Rough figures, taken from calculations and perturbed at random.

Checked the approximate r²SCAN+rVV10 with HSE06 band edges band offset CBM(MoO3) − CBM(ZnS) for orthorhombic molybdenum trioxide (100) grown on cubic zinc sulfide (110) and got -2.0 eV.
Our approximate r²SCAN+rVV10 with HSE06 band edges estimate of the band offset CBM(BaMg2Bi2) − CBM(Zr3GeO8) for P-3m1 BaMg2Bi2(10-11) on I-42m Zr3GeO8(103) is -1.24 eV.
We report the approximate r²SCAN+rVV10 with HSE06 band edges band offset CBM(ScAuSn) − CBM(NaRhO2) for cubic ScAuSn(100) grown on rhombohedral NaRhO2(10-14) as about -1.86 eV.
[approximate r²SCAN+rVV10 with HSE06 band edges] The band offset CBM(KBrO3) − CBM(Al6Ge5) for rhombohedral potassium bromate (11-20) grown on rhombohedral Al6Ge5(10-11) is about 1.03 eV.
According to approximate r²SCAN+rVV10 with HSE06 band edges, the band offset CBM(CaI2) − CBM(ThCl4) for trigonal calcium iodide (0001) grown on β-ThCl4(100) equals 1.6 eV.
We report the approximate r²SCAN+rVV10 with HSE06 band edges band offset CBM(Zr2N2S) − CBM(ZrO2) for P63/mmc Zr2N2S(0001) on P42/nmc ZrO2(101) as -1.65 eV.
In the approximate r²SCAN+rVV10 with HSE06 band edges description of tetragonal BaZrN2(001) grown on orthorhombic barium indate (100), the band offset CBM(BaZrN2) − CBM(Ba2In2O5) is 1.5 eV.
